Task: estimate the ML-r2SCAN+U result for MgNiBr₂N₂O₁₂ (R3̄, #148).
Answer: average speed of sound 2.99 km s⁻¹

Q: What does ML-r2SCAN give for potassium strontium phosphate (KSrPO₄) (Pna2₁, #33)?
A: The electronic polarisability is 8.6 Å³ per formula unit.

Task: estimate the ML-r2SCAN+rVV10 result for Al₅As₄P (P4̄m2, #115).
Answer: volume per atom 22.4 Å³ per atom

Q: What does ML-r2SCAN give for Ti₂Ni₃In₂ (R3̄m, #166)?
A: The absorption cross section per particle volume (C_abs/V) for a small sphere immersed in water, 700 to 1350 nm is 4.70 μm²/μm³.